Rough figures, taken from calculations and perturbed at random

approximate HSE06 gives a C_O substitution paired with a La atom occupying a Hf site in polar orthorhombic HfO2 in Pca21 (remark: the host may rearrange around C_O–La_Hf(+5); C_O–La_Hf(+5) may not be converged; the host may rearrange around C_O(+6); C_O(+6) may not be converged) a binding energy of the pair in charge state +5 of 2.09 eV.